Estimated by a model fitted to DFT

## zinc-blende GaAs, W at a site normally held by Ga next to the O_As substitutional defect
ML-predicted HSE06 results
complex binding energy, O_As(+1) + W_Ga(0) → O_As–W_Ga(+1): 1.12 eV